Machine-learning estimates, not calculations

{"formula": "InS(101) (Pnnm) on an OsAs2(010) (Pnnm) substrate", "xc": "surrogate r2SCAN+rVV10", "W_sep [J/m^2]": 1}
{"formula": "BiTaO4(110) (Pnna) on an AlN(10-10) (P6_3mc) substrate", "xc": "surrogate r2SCAN+rVV10", "W_sep [J/m^2]": 1.9}
{"formula": "GdSb(100) (Fm-3m) on a SrRuO3(010) (Pnma) substrate", "xc": "surrogate r2SCAN+rVV10", "W_sep [J/m^2]": 3.45}
{"formula": "YSi2(10-10) (P6/mmm) on a RbNdS2(10-11) (R-3m) substrate", "xc": "surrogate r2SCAN+rVV10", "remark": "this method failed a lab check: work of separation", "W_sep [J/m^2]": 0.42}